Estimates, from a fitted model

For each compound: ML-estimated lowest direct gap [electron volts]; ML-estimated static dielectric constant
Zr$_{0.8}$Ti$_{0.2}$IrSb: 1.85 20.9
SrCa$_5$O$_6$ [C2/m, No. 12]: 6.43 13.0
Ag$_4$TiTe$_4$ [F$\bar{4}$3c, No. 219]: 1.10 12.6
K$_4$Si$_2$AgSbTe$_8$: 1.44 13.1
Al$_{6.97}$Ga$_{0.03}$O$_{10}$ [R32, No. 155]: 8.45 10.2
MoLaN$_3$: 1.91 39.7
Nd$_4$As$_2$S$_3$: 1.09 19.9
Ti$_4$Zn$_5$K$_4$SrO$_{16}$: 4.83 11.9
Mg$_2$SiS$_4$: 4.37 8.9
Sn2SeS: 1.13 28.9
CuYSrSe$_3$: 2.27 13.4
Ba$_2$NBr: 2.05 24.6
GeS0.2Se0.8: 1.26 22.0
K4PbBr6: 4.61 8.5
Sr3Ag5Sn2SbS12: 2.27 15.5
BrS$_2$: 2.85 5.6
Bi$_2$Pb$_3$Se$_6$ [Cmcm, No. 63]: 0.53 161
AlLiSr$_3$O$_6$: 4.97 12.5
Rb$_3$Sb$_2$Cl$_9$: 3.19 12.9
INS: 2.58 7.9
SiAg2S3: 2.91 9.0
Ho2HgTe4: 0.57 17.3
NiAl2S4: 1.82 9.5
ZnCd$_2$Sb$_2$: 0.30 28.5